These calculated values have been blurred a little, so none is exact

## α-quartz SiO2 (space group P3221), Ga on Si's site next to interstitial Na
approximate HSE06 results
binding energy of the complex for (Ga_Si-Na_i)⁺¹ from Ga_Si⁰ + Na_i⁺¹ (energy cost of separating the pair): 0.07 eV

## cubic yttrium oxide (space group Ia-3, cubic), complex formed by an O-site vacancy and a Si dopant on an Y site
approximate HSE06 results
binding energy of the complex for (Si_Y-V_O)⁻¹ from Si_Y⁻¹ + V_O⁰ (energy cost of separating the pair): 1.05 eV

## carbon (C) (space group Fd-3m, cubic), complex formed by O at a substitutional site and Mg at a substitutional site
approximate HSE06 results
binding energy of the complex for (Mg_C-O_C)⁰ from Mg_C⁰ + O_C⁰ (energy cost of separating the pair): 5.69 eV

## quartz-type germanium dioxide, complex formed by a Si dopant on a Ge site and a Si dopant on a Ge site
approximate HSE06 results
binding energy of the complex for neutral defects (energy cost of separating the pair): 0.25 eV

## rock-salt magnesium oxide, complex formed by a Ti dopant on a Mg site and an Al dopant on a Mg site
approximate HSE06 results
binding energy of the complex for (Al_Mg-Ti_Mg)⁰ from Al_Mg⁺¹ + Ti_Mg⁰ + e⁻ (energy cost of separating the pair): 0.2 eV

## 4H-SiC (space group P63mc), F on C's site next to Si on C's site
approximate HSE06 results
binding energy of the complex for neutral defects (energy cost of separating the pair): 1.47 eV

## monoclinic zirconia (space group P21/c, monoclinic), complex formed by an O-site vacancy and a Nb dopant on a Zr site
approximate HSE06 results
binding energy of the complex for neutral defects (energy cost of separating the pair): 0.47 eV

## β-silicon nitride, complex formed by a Mg dopant on a Si site and a C dopant on a Si site
approximate HSE06 results
binding energy of the complex for E_F = E_v + E_g/2 (energy cost of separating the pair): 0.88 eV